Estimated by a model fitted to DFT

- IrO2(101) deposited on Mg3Sb2(10-11): ML-predicted r2SCAN+rVV10 (remark: this method failed a lab check: work of separation) separation work 2.4 J/m^2
- MnAl(001) deposited on SnF3(100): ML-predicted r2SCAN+rVV10 (remark: this method failed a lab check: work of separation) separation work 1.4 J/m^2